Approximate values: calculated results with some random noise added.

At the approximate r2SCAN meta-GGA level, the interface segregation energy E_seg with respect to bulk Ge for the Ge/Si(110) heterojunction with C on an interfacial Ge or Si site (0.8×10¹⁴ per cm²) is -0.31 eV.
In approximate r2SCAN meta-GGA, the impurity segregation energy (interface minus bulk GaAs) associated with Sb in place of As at the interface of Al0.5Ga0.5As on GaAs(001) (1.56×10¹⁴ per cm²) is 0.03 eV.
The short answer is that the approximate r2SCAN+rVV10 with HSE06 band edges conduction band offset (top layer relative to the bottom layer) for a bilayer with PtTeS on top of MoSeS is about -0.33 eV.
Method: approximate r2SCAN meta-GGA; property: impurity segregation energy (interface minus bulk Al0.25Ga0.75As); structure: the Al0.25Ga0.75As/GaAs(001) heterojunction with an interfacial P_As defect (1.56×10¹⁴ per cm²); value: -0.01 eV.
Using approximate r2SCAN+rVV10 with HSE06 band edges, we find that the conduction band offset (top layer relative to the bottom layer) for a bilayer with WTe2 on top of WSi2N4 is about -0.28 eV.
Approximate r2SCAN+rVV10 with HSE06 band edges predicts the valence band offset (film relative to the substrate) for the R3m GeTe(11-20)/Fm-3m MgO(100) heterojunction to be 1.72 eV.
